Values estimated by a neural network.

| compound | symmetry | case | functional | remark | result |
|---|---|---|---|---|---|
| bilayer LaAgP2Se6 | - | - | ML-r²SCAN+rVV10 | this method failed a lab check | interfacial work of separation 0.261 J/m² |
| InGaP (In fraction 0.25)/InGaAs (In fraction 0.25) heterostructure on InP(110) | - | - | ML-HSE06 with spin–orbit coupling | this method failed a lab check | band offset CBM(second layer) − CBM(first layer) -0.32 eV |
| non-crystalline Sn0.5Ga0.4In0.1O1.75 | - | - | ML-r²SCAN+rVV10 | a learned potential made the glass | formation energy per atom -1.84 eV atom⁻¹ |
| Mn4GaNi5Pt2 | I4/mmm | neutral Ni vacancy, Ni-rich | ML-DFT (r2SCAN) | - | energy of formation 1.33 eV |
| MgSO3 | Pnma | - | ML-hybrid DFT (HSE06) | - | predicted band gap Eg 6.39 eV |
| non-crystalline B0.49Ga0.24Si0.17Ta0.1O1.685 | - | - | ML-r²SCAN+rVV10 | a learned potential made the glass | mass per unit volume 3.28 g/cm³ |
| Co in Mo at 450 K | - | - | ML-DFT (r2SCAN) | - | grain-boundary segregation free energy ΔG_seg -1.08 eV |
| CuZn2AlS4 | I-42m | S-site vacancy (V(S)) | ML-hybrid DFT (HSE06) | further charges may be stable | acceptor ionization energy (1-/0) 2.45 eV |
| AgCdAlP2 | P2/m | - | an ML model of an optimally tuned hybrid with spin-orbit coupling | - | predicted band gap Eg 1.03 eV |
| Sr2Ca2Mn2NbSn8W | P6_3mc | - | ML-DFT (r2SCAN) | - | bulk elastic modulus 55 GPa |
| CdSTe (Te fraction 0.8125)/Hg0.25Zn0.0625Cd0.6875Te heterostructure on CdTe(001) | - | - | ML-HSE06 with spin–orbit coupling | this method failed a lab check | band offset CBM(second layer) − CBM(first layer) -0.10 eV |
| Cs9Rb3Al8H36(10-12) surface | P-3m1 | - | ML-DFT (r2SCAN) | - | ionization potential 4.68 eV |
| InSb2S4Cl bilayer | - | - | ML-r²SCAN+rVV10 | this method failed a lab check | interfacial work of separation 0.412 J/m² |
| silver | - | dilute Cr solute | ML-DFT (r2SCAN) | - | solution energy relative to the elemental solute 0.70 eV |
| TaS2/monolayer SnSe2 | - | - | ML-r²SCAN+rVV10 | - | unrelaxed work of separation W_sep 0.25 J/m² |
| RbK2RuGe3Si | Pnma | (010) surface | ML-DFT (r2SCAN) | - | surface energy γ 0.27 J/m² |
| Ti3GeC2 | P6_3/mmc | - | ML-DFT (r2SCAN) | - | bulk resistivity at room temperature 18.1 uOhm cm |
| Ac4Ti3O12 | I4/mmm | - | ML-DD-RSH-CAM | - | predicted band gap Eg 4.86 eV |
| Si channel with an amorphous Ta0.9Mg0.1O2.35 dielectric | - | - | ML-r²SCAN with hybrid band edges | a learned potential made the glass; this method failed a lab check | electron tunneling barrier 0.68 eV |
| Pd5InP | P4/mmm | - | ML-DFT (r2SCAN) | - | bulk resistivity at room temperature 12.2 uOhm cm |
| Sm6MoO12 | R-3 | - | ML-DFT (r2SCAN) | - | shear modulus 65 GPa |
| Ca2O3(100) surface | P2_1/c | from the bulk band edges | ML-DFT (r2SCAN) | - | ionization potential 4.31 eV |
| Ca(AsF3)(AsF6)2 | P4mm | - | ML-hybrid DFT (HSE06) | - | high-frequency dielectric constant 1.91 |
| In0.875Ga0.125As/Al0.625Ga0.375As0.125Sb0.875 on GaSb(001) | - | - | ML-HSE06 with spin–orbit coupling | this method failed a lab check | band offset CBM(second layer) − CBM(first layer) 1.34 eV |